Estimates for ideal, clean interfaces

Sb(0001) on a molybdenum disilicide-structured MoSi$_{2}$(001) substrate
functional: estimated r2SCAN+rVV10
remark: this method has passed no lab check, and failed one on pairs that react
work of separation: 1 J/m²